Compound; Space group; Case; Functional; 100 × τ_4ph⁻¹/τ_total⁻¹ for heat-carrying modes
CaFeO₂; Pna2₁; 300 K; ML-DFT-r2SCAN; 6
AgAlSiS₄; I-4; 300 K; ML-r2SCAN+rVV10; 18
K₂AgAuO₄; Amm2; 300 K; ML-DFT-r2SCAN; 14
YCdGeBO₆; R3; 300 K; ML-DFT-r2SCAN; 6